Formula; Symmetry; Functional; Estimated energy gap [eV]
KBaCrO₄; #62; ML-HSE06 hybrid DFT; 2.26
GaAlSiO₄; #161; ML-HSE06 hybrid DFT; 4.70
Cs₅Na₂Ag₈V₅O₂₀; #2; ML-HSE06 hybrid DFT; 3.29
RbZnAlP₂; #67; ML-HSE06 hybrid DFT; 1.92
ordered MgGa₀.₇₅Al₁.₂₅O₄; #1; ML-HSE06 hybrid DFT; 5.78
K₄Mg₈P₄S₃O; #12; ML-HSE06 hybrid DFT; 2.72
K₄PuTl₆V₄Cl₂₄; #2; ML-HSE06 hybrid DFT; 1.31
Cu₁₆Cd₈Sn₇MoTe₃₂; #121; ML-HSE06 hybrid DFT; 0.59
C₁₃H₁₂N₄O₄; #140; ML-GW (G₀W₀@r²SCAN); 4.23
Li₂CaPN₃; #15; ML-HSE06 hybrid DFT; 4.22
Ca3TiSe5; Cmmm; ML-HSE06 hybrid DFT; 0.93
NaSc2Bi2Te6; P3m1; ML-HSE06 hybrid DFT; 0.00